Estimates, from a fitted model

Columns: ML-estimated elastic constant C33 [GPa]; ML-estimated heat conductivity [W m⁻¹ K⁻¹]
magnesium titanium sulfide MgTiS3 | 120 1.89
IF | 35.3 1.21
ZnCd4OF8 | 149 1.57
Mn0.245Fe0.735Mg0.01Ca0.01CO3 | 130 3.33
strontium lithium oxide SrLi2O2 | 157 6.4
CuLa1.6O4Sr0.4 | 251 2.64
Mg7Ge3O13 | 302 7.9
intermetallic Tb0.6La0.4 | 61 8.2
Zr3Ru29Si4B10 | 436 10.2
Br0.01Cl2.99LiNi | 45.8 1.77
Sm0.3Tm0.7 | 73 8.0
intermetallic Al6Cd3Ni8Pd | 228 55
Sb2GeCl5 (I4/mcm) | 36.1 0.74
strontium thulium iridium oxide Sr2Tm2IrO7 | 252 1.82
lutetium indium silicide LuIn5Si | 97 31.0
LuP0.92As0.08O4 (I4_1/amd, no. 141) | 379 8.4
tin titanium oxide Sn0.8Ti0.2O2 | 438 16.3
Ti0.6Ge0.4O2 | 380 5.6
zinc acetylide | 152 8.1
F2 (P6_3/mmc, no. 194) | 10.6 2.47
lanthanum silicide La3Si2 (P4/mbm, no. 127) | 90 1.30
aluminum scandium nitride Al0.78Sc0.22N | 281 9.9
TmVS4 | 112 2.24
Ca3Tb6Fe6Cu2O23 | 245 3.12